At the ML-r2SCAN+rVV10 level, amorphous B-H (43 at.% H, balance B, mass density 1.435 g cm⁻³) (remark: a learned potential made the glass) shows a Young's modulus E of 69 GPa. At the ML-DFT (r2SCAN) level, rhombohedral B8HfIn5O24PbSc (R3, no. 146) shows a formation energy from the elements of -2.49 eV/atom. At the ML-DFT (r2SCAN) level, cubic CuHfRh2(100) surface (Fm-3m, no. 225) shows a workfunction of 4.28 eV. At the ML-DFT (r2SCAN) level, Au3Cu3V2S8 (C2) shows a CBM effective mass of 2.9 m0. At the ML-r2SCAN+rVV10 level, the barium oxide (100) [Fm-3m]/lithium antimonide (111) [Fm-3m] interface (remark: this method failed a lab check) shows a W_sep of 1.04 J/m². At the ML-hybrid DFT (HSE06) level, LaBi3Te4SeI2 (R3m) shows a predicted energy gap of 1.34 eV. According to ML-HSE06+SOC, GaAs/ZnS0.125Se0.8125Te0.0625 on ZnSe(001) (remark: this method failed a lab check) has a band offset VBM(first layer) − VBM(second layer) of 0.80 eV. At the ML-HSE06, on the structure from r2SCAN+U level, K2AgMnO4 (Fddd) shows a high-frequency dielectric constant ε∞ of 3.33. According to ML-r2SCAN+rVV10, the aluminum nitride (10-10) [P63mc]/tellurium dioxide (101) [P41212] interface (remark: this method failed a lab check) has a W_sep of 1.91 J/m². At the ML-r2SCAN+rVV10 level, monolayer WSSe (Se side down) on Rh(110) shows a work per unit area to rigidly separate the interface of 1.41 J/m². According to ML-hybrid DFT (HSE06), P on Si's site in Cu2ZnSiS4 (Pc) (remark: further charges may be stable) has an acceptor level (0/−1) above Ev of 1.87 eV. According to ML-hybrid DFT (HSE06), orthorhombic Fe5Hf6N7Y3 (Cmcm, no. 63) has a predicted energy gap of 0.00 eV. According to ML-PBE0, orthorhombic LaO5Re (C2221, no. 20) has a static dielectric constant κ of 9.5. According to ML-r2SCAN+rVV10 with HSE06 band edges, palladium diselenide monolayer contacted by scandium(0001) (remark: this method failed a lab check) has an n-SBH of 1.14 eV. At the ML-DFT (r2SCAN) level, orthorhombic InMg2Rh3 (Cmmm, no. 65) shows a plasma frequency of 5.90 eV. At the ML-DFT (r2SCAN) level, V2PtSi2 (P4/mbm) shows a plasma frequency of 1.38 eV. At the ML-r2SCAN+D3 level, amorphous Ga0.1As0.33Se0.57 (remark: a learned potential made the glass) shows a formation energy of -0.15 eV/atom. At the ML-r2SCAN+rVV10 with HSE06 band edges level, an Al self-interstitial in rhombohedral dialuminum triselenide (Al2Se3) (R3m, no. 160) (remark: further charges may be stable) shows a donor level (+1/0) above Ev of 2.08 eV. According to ML-r2SCAN with HSE06 band edges, the β-Ga2O3(001)–La2Ni3 interface (remark: this method failed a lab check) has an n-SBH of -0.09 eV. At the ML-r2SCAN+rVV10 level, amorphous Ti35Al28Ga23Mg14 oxide (remark: a learned potential made the glass) shows a mass density of 3.87 g/cm3. At the ML-r2SCAN+rVV10 level, rhombohedral Br8CdHg3 (R-3m, no. 166) shows an incompressibility of 19.1 GPa. At the ML-r2SCAN with HSE06 band edges level, the silicon(110)–HfGa3 interface (remark: this method failed a lab check) shows an n-SBH of 0.45 eV. According to ML-DFT (r2SCAN), cubic O19Sr4U6 (I23, no. 197) has a static dielectric constant κ of 21.0. At the ML-r2SCAN+rVV10 level, orthorhombic AlBa4Bi11SiSrZn2 (Pmmm, no. 47) shows a shear modulus of elasticity of 17.3 GPa.